These calculated values have been blurred a little, so none is exact

With approximate HSE06, we obtain for Zn at an Al site in w-AlN a thermodynamic +1/0 level above the valence band of 0.31 eV.

Calculations on the As_Si-C_Si pair in diamond cubic Si with approximate HSE06 yield a (+1/0) level measured from the valence band maximum of 0.68 eV.

Calculations on the Nb-on-Zr substitution in the first coordination shell of Sc on the Zr sublattice in baddeleyite (ZrO2) with approximate HSE06 yield a binding energy (positive if they attract) (Nb_Zr(+1) + Sc_Zr(0) → Nb_Zr–Sc_Zr(+1)) of -0.14 eV.

With approximate r2SCAN, we obtain for Ga atom at an interstitial site in charge state +3 in YF3 (orthorhombic) a rate-limiting migration barrier (along [0 1 0]) of 1.64 eV.

Calculations on substitutional N on the Ge site next to Ga substituting for Ge in diamond-cubic Ge [Fd-3m] with approximate HSE06 yield a binding energy when E_F lies at mid-gap of 0.52 eV.

Calculations on Ag in interstitial configuration in the +2 charge state in HfO2 [P21/c] (monoclinic, unpaired electrons: 1) with approximate r2SCAN yield an energy barrier for diffusion (excluding formation) (within the (1 0 0) plane) of 2.91 eV.

Calculations on the Na_Sr-Na_Sr pair in tetragonal SrTiO3 with approximate HSE06 (remark: sensitive to the host's soft mode; the perfect host can distort, which the reference lacks) yield a binding energy with the Fermi level at mid-gap of 0 eV.

With approximate r2SCAN, we obtain for the -4 state of the Be_Al-V_Al pair in Al2O3 (θ-phase) (remark: The guest and the vacancy have formal charges of one sign, so they may repel, and be kept together only by the definition) a hopping barrier for long-range diffusion (along [0 1 0]) of 1.93 eV.

Calculations on the La monovacancy with Y at a site normally held by La as its nearest neighbour in hexagonal La2O3 [P-3m1] with approximate HSE06 yield a binding energy for Y_La(0) + v_La(-3) → Y_La–v_La(-3) of 0.17 eV.

Calculations on a Ge_Ga substitution next to Ge replacing a Ga atom in wurtzite GaN with approximate HSE06 yield a neutral complex dissociation energy of -1.18 eV.

Calculations on the nearest-neighbour pair of a single C atom replacing Si and one O atom in place of a host C atom in 3C-SiC with approximate HSE06 yield a ε(+2/+1) − E_V of 1.07 eV.

Calculations on Sn on Ge's site next to a vacancy of Si in SiGe, ordered as zinc blende (the real alloy is random) with approximate HSE06 (remark: Sn_Ge(0) can rearrange into a lower defect) yield a binding energy (attraction positive) for Sn_Ge(0) + v_Si(0) → Sn_Ge–v_Si(0) of 0.78 eV.

With approximate HSE06, we obtain for Al on Zr's site next to Ti on Hf's site in HfZrO4 [Pc] (an ordered alloy) a complex binding energy for total charge -1 of 0.67 eV.

Calculations on a missing La atom beside F replacing an O atom in rhombohedral LaAlO3 with approximate HSE06 yield a binding energy of the -1 complex of 1.03 eV.

With approximate r2SCAN, we obtain for substitutional Te on the As sublattice diffusing with a As vacancy in the +2 charge state in In0.5Ga0.5As, with In and Ga in alternate (001) planes (the real alloy is mostly random) (remark: The guest and the vacancy have formal charges of one sign, so they may repel, and be kept together only by the definition; In r2SCAN, at the highest saddle, a mostly filled level lies 0.22 eV above the host's conduction edge, so with that method's gap the defect may not hold this charge there) a migration barrier (within the (0 0 1) plane) of 2.46 eV.

Calculations on the S_O-Sn_Si complex in α-quartz SiO2 with approximate HSE06 yield a fixed-charge binding energy (q = +1) of 1.27 eV.

With approximate r2SCAN, we obtain for vacancy-mediated vanadium diffusion on the Nb sublattice in niobium metal a migration barrier (in all three dimensions) of 1.24 eV.

With approximate HSE06, we obtain for Al on Ga's site next to S on O's site in beta-Ga2O3 (remark: Al_Ga–S_O(+6) can rearrange into a lower defect; Al_Ga–S_O(+6) may not be converged; the host may rearrange around Al_Ga–S_O(+4); the host may rearrange around Al_Ga–S_O(+6)) a transition level above valence band (+6/+4) of 1.01 eV.

Calculations on the 1NN complex of an empty Zr lattice site with P at a site normally held by Si in zircon, ZrSiO4 with approximate HSE06 (remark: P_Si–v_Zr can rearrange into a lower defect; v_Zr(-4) may not be converged) yield a fixed-charge binding energy for P_Si(+1) + v_Zr(-4) → P_Si–v_Zr(-3) of 1.78 eV.

Calculations on a V_O vacancy in α-quartz GeO2 [P3121] with approximate HSE06 (remark: at or just beyond a band edge in HSE06) yield a transition level above valence band (0/-1) of 6.09 eV.

Calculations on a complex of one H atom in an interstitial position and substitutional Cl on the Te site at nearest-neighbour separation in zinc-blende ZnTe with approximate HSE06 yield a binding energy (positive if they attract) (Cl_Te(+1) + H_i(-1) → Cl_Te–H_i(0)) of 1.44 eV.

Calculations on mobile interstitial F, q = -1 in rutile TiO2 with approximate r2SCAN (remark: In r2SCAN a form with the displaced host atom further from the guest, or the host further rearranged, lies up to 0.2 eV below the lowest compact form) yield a migration barrier (along [0 0 1]) of 0.35 eV.

Calculations on a nearest-neighbor pair of Zn substituting for Sn and Nb replacing a Sn atom in rutile SnO2 [P42/mnm] with approximate HSE06 (remark: the host may rearrange around Zn_Sn(+2)) yield a pair binding energy for a Fermi level at the valence band's top of -0.28 eV.

With approximate HSE06, we obtain for substitutional zinc on the gallium sublattice next to a H_i interstitial in cubic GaP a binding energy (positive if they attract) (Zn_Ga(-1) + H_i(-1) → Zn_Ga–H_i(-2)) of -0.28 eV.